Neural-network predictions for known or invented materials (not simulated directly)

Compound, Method, Remark, Static dielectric constant
amorphous Ge0.11Te0.47S0.42, ML-DFT (r2SCAN), a learned potential made the glass, 18.3
amorphous Sn0.83Ti0.17O2, ML-DFT (r2SCAN), a learned potential made the glass, 15.9